ML-DFT-HSE06 predicts that NaCl [Fm-3m] has a predicted band gap of 6.6 eV.
ML-DFT-r2SCAN gives Ru3ReTa4 [Im-3m] a compression modulus of 280 GPa.